ML-r²SCAN+rVV10 gives Ag₂O(110)/NiO(100) (remark: this method failed a lab check) a work of separation of 1.26 J/m².
ML-r2SCAN gives PdAg2Au3 in Fddd a bulk modulus of 142 GPa.
ML-r2SCAN predicts that Y₃Ga₄Al₂ in No. 12 has a bulk modulus of 81 GPa.
ML-r2SCAN predicts that amorphous Mg-doped ZnO (15 cation % Mg) (remark: a learned potential made the glass) has a static dielectric constant of 11.5.